# Machine-learning estimates (not calculations)

Within ML-r2SCAN, Ta63NbN64 in Fm-3m is found to have a bulk elastic modulus of 349 GPa.